A fitted model's guesses for real and hypothetical materials.

Compound, Functional, Remark, Result
BaSnO3/LaScO3 on KTaO3(001), an ML model of a dielectric-dependent hybrid + spin-orbit coupling, this method failed a lab check, conduction band offset Ec(LaScO3) − Ec(BaSnO3) 3.24 eV
NaxAg1−xNbO3 (x = 0.5)–Ba0.5Sr0.5Ti0.25Ge0.75O3 heterointerface on K0.5Ag0.5TaO3(001), an ML model of a dielectric-dependent hybrid + spin-orbit coupling, this method failed a lab check, conduction band offset Ec(Ba0.5Sr0.5Ti0.25Ge0.75O3) − Ec(Na0.5Ag0.5NbO3) 0.57 eV
CaSnO3–KTaxSb1−xO3 (x = 0.5) heterointerface on KTa0.75Sb0.25O3(001), an ML model of a dielectric-dependent hybrid + spin-orbit coupling, this method failed a lab check, conduction band offset Ec(KTa0.5Sb0.5O3) − Ec(CaSnO3) 0.41 eV
BaHf0.5Ti0.5O3/K0.5Ag0.5Ta0.5Sb0.5O3 on LaAl0.75Ga0.25O3(001), an ML model of a dielectric-dependent hybrid + spin-orbit coupling, this method failed a lab check, conduction band offset Ec(K0.5Ag0.5Ta0.5Sb0.5O3) − Ec(BaHf0.5Ti0.5O3) 0.40 eV
β-(AlxIn1−x)2O3 (x = 0.75)–β-AlInxGa1−xO3 (x = 0.25) heterointerface on β-Al0.25Ga1.75O3(010), an ML model of a dielectric-dependent hybrid + spin-orbit coupling, this method failed a lab check, conduction band offset Ec(β-AlIn0.25Ga0.75O3) − Ec(β-Al1.5In0.5O3) -0.18 eV
β-(InxGa1−x)2O3 (x = 0.25)–β-AlInxGa1−xO3 (x = 0.25) heterointerface on β-Ga2O3(010), an ML model of a dielectric-dependent hybrid + spin-orbit coupling, this method failed a lab check, conduction band offset Ec(β-AlIn0.25Ga0.75O3) − Ec(β-In0.5Ga1.5O3) 1.13 eV
KTaO3–PbSnO3 heterointerface on BaTiO3(001), an ML model of a dielectric-dependent hybrid + spin-orbit coupling, this method failed a lab check, conduction band offset Ec(PbSnO3) − Ec(KTaO3) -0.02 eV
YScO3–NaTaO3 heterointerface on Ba0.5Pb0.5TiO3(001), an ML model of a dielectric-dependent hybrid + spin-orbit coupling, this method failed a lab check, conduction band offset Ec(NaTaO3) − Ec(YScO3) -2.62 eV
KxAg1−xSbO3 (x = 0.5)–NaTaO3 heterointerface on K0.5Ag0.5TaO3(001), an ML model of a dielectric-dependent hybrid + spin-orbit coupling, this method failed a lab check, conduction band offset Ec(NaTaO3) − Ec(K0.5Ag0.5SbO3) 2.47 eV
LaYO3/BaZr0.5Sn0.5O3 on CaHfO3(001), an ML model of a dielectric-dependent hybrid + spin-orbit coupling, this method failed a lab check, conduction band offset Ec(BaZr0.5Sn0.5O3) − Ec(LaYO3) -0.77 eV
PbZr0.5Hf0.5O3/BaHf0.25Ti0.75O3 on Ba0.5Pb0.5SnO3(001), an ML model of a dielectric-dependent hybrid + spin-orbit coupling, this method failed a lab check, conduction band offset Ec(BaHf0.25Ti0.75O3) − Ec(PbZr0.5Hf0.5O3) -0.79 eV
β-AlGaO3–β-Al1.5In0.25Ga0.25O3 heterointerface on β-AlGaO3(−201), an ML model of a dielectric-dependent hybrid + spin-orbit coupling, this method failed a lab check, conduction band offset Ec(β-Al1.5In0.25Ga0.25O3) − Ec(β-AlGaO3) 0.12 eV
β-(AlxGa1−x)2O3 (x = 0.625)–β-Al0.25In0.25Ga1.5O3 heterointerface on β-Al0.5Ga1.5O3(−201), an ML model of a dielectric-dependent hybrid + spin-orbit coupling, this method failed a lab check, conduction band offset Ec(β-Al0.25In0.25Ga1.5O3) − Ec(β-Al1.25Ga0.75O3) -0.99 eV
PbHfxTi1−xO3 (x = 0.25)–KNbxSb1−xO3 (x = 0.5) heterointerface on SrTiO3(001), an ML model of a dielectric-dependent hybrid + spin-orbit coupling, this method failed a lab check, conduction band offset Ec(KNb0.5Sb0.5O3) − Ec(PbHf0.25Ti0.75O3) 0.92 eV
LaxBi1−xGaO3 (x = 0.5)–NaTaO3 heterointerface on GdScO3(001), an ML model of a dielectric-dependent hybrid + spin-orbit coupling, this method failed a lab check, conduction band offset Ec(NaTaO3) − Ec(La0.5Bi0.5GaO3) -0.58 eV
CaxPb1−xHfO3 (x = 0.5)–LaGaO3 heterointerface on SrHf0.5Sn0.5O3(001), an ML model of a dielectric-dependent hybrid + spin-orbit coupling, this method failed a lab check, conduction band offset Ec(LaGaO3) − Ec(Ca0.5Pb0.5HfO3) -0.10 eV
Sr0.5Pb0.5HfO3/SrZrO3 on BaHf0.75Ge0.25O3(001), an ML model of a dielectric-dependent hybrid + spin-orbit coupling, this method failed a lab check, conduction band offset Ec(SrZrO3) − Ec(Sr0.5Pb0.5HfO3) 0.45 eV
SrSnO3–PbHfxTi1−xO3 (x = 0.25) heterointerface on LaAlO3(001), an ML model of a dielectric-dependent hybrid + spin-orbit coupling, this method failed a lab check, conduction band offset Ec(PbHf0.25Ti0.75O3) − Ec(SrSnO3) -0.64 eV
LaGaO3–LaAlO3 heterointerface on SrTiO3(001), an ML model of a dielectric-dependent hybrid + spin-orbit coupling, this method failed a lab check, conduction band offset Ec(LaAlO3) − Ec(LaGaO3) -0.20 eV
β-(AlxGa1−x)2O3 (x = 0.625)–β-(AlxGa1−x)2O3 (x = 0.75) heterointerface on β-Ga2O3(010), an ML model of a dielectric-dependent hybrid + spin-orbit coupling, this method failed a lab check, conduction band offset Ec(β-Al1.5Ga0.5O3) − Ec(β-Al1.25Ga0.75O3) 0.18 eV
BaSnxTi1−xO3 (x = 0.25)–SrTiO3 heterointerface on Sr0.5Pb0.5Zr0.5Hf0.5O3(001), an ML model of a dielectric-dependent hybrid + spin-orbit coupling, this method failed a lab check, conduction band offset Ec(SrTiO3) − Ec(BaSn0.25Ti0.75O3) 0.10 eV
BaxPb1−xZrO3 (x = 0.5)–Ba0.5Pb0.5Zr0.5Sn0.5O3 heterointerface on PbHfO3(001), an ML model of a dielectric-dependent hybrid + spin-orbit coupling, this method failed a lab check, conduction band offset Ec(Ba0.5Pb0.5Zr0.5Sn0.5O3) − Ec(Ba0.5Pb0.5ZrO3) -0.08 eV
BaTiO3–KxAg1−xNbO3 (x = 0.5) heterointerface on CaZrO3(001), an ML model of a dielectric-dependent hybrid + spin-orbit coupling, this method failed a lab check, conduction band offset Ec(K0.5Ag0.5NbO3) − Ec(BaTiO3) -0.39 eV
Ba0.5Sr0.5Hf0.25Ti0.75O3–PbHfxTi1−xO3 (x = 0.25) heterointerface on Ba0.5Pb0.5Hf0.75Sn0.25O3(001), an ML model of a dielectric-dependent hybrid + spin-orbit coupling, this method failed a lab check, conduction band offset Ec(PbHf0.25Ti0.75O3) − Ec(Ba0.5Sr0.5Hf0.25Ti0.75O3) -0.14 eV